Task: estimate the ML-r2SCAN+rVV10 result for Ca2HfZrS6 (space group P21/c).
Answer: hole effective mass along [001] 0.75 m0

Task: estimate the ML-r2SCAN+rVV10 result for CsPd₂S₃ (space group #164).
Answer: hole effective mass along [001] 7.7 m0